Estimates, from a fitted model

# ML-estimated fundamental band gap [eV]; ML-estimated high-frequency dielectric constant; ML-estimated polycrystalline bulk modulus [GPa]; ML-estimated formation enthalpy [eV/atom]; ML-estimated melting temperature T_m [K]
LiBr₀.₂₂I₀.₇₈ | 5.9 3.6 20.7 -1.49 759
InAlS₃ | 2.8 5.0 36.6 -1.06 1231
RbNa₂P [Fm3̄m] | 1.2 6.3 25.3 -0.43 892
Sb₂PtS₆ | 1.2 12 40.2 -0.30 983
Yb₀.₁Nd₀.₉Mn₂O₅ | 1.4 5.7 154 -2.62 1886
ZnW0.51Mo0.49O4 | 3.4 4.1 106 -2.03 1385
Ba₀.₉₆Zn₀.₀₄Te | 3.1 5.4 32.7 -1.96 1855
RbLi₂Br₃ | 6.9 2.6 18.1 -1.91 803
Ag₃As₀.₉P₀.₁S₄ | 1.8 6.7 46.2 -0.15 901
SiTe (silicon monotelluride) | 1.0 14 31.6 -0.15 1026
KZnAs₂H₅O₉ [P1̄] | 4.7 2.6 35.5 -1.45 752
Si₀.₀₅TePb₀.₉₅ | 0.34 31 40.7 -0.34 1147
K₂SnI₂Br₄ | 2.0 3.7 12.2 -1.23 686
Ba₁.₂Sr₀.₈I₂O | 4.3 3.7 25.6 -2.46 1185
Cs₄Sn₃PbCl₁₂ [Pnma] | 2.5 3.9 20.0 -1.63 680
Ba₂As₀.₉Bi₁.₁Se₅ | 1.1 10 37.7 -1.17 1197